Surrogate-model predictions

Formula, Functional, Remark, Work of separation [J/m²]
Ce(111) on Zr-terminated SrZrO₃(101), estimated r2SCAN+rVV10, this method failed a lab check: a work of adhesion's change between two substrates, 1.75
B2 HoHg(100)/orthorhombic V₆Si₅(010) junction, estimated r2SCAN+rVV10, -, 3.36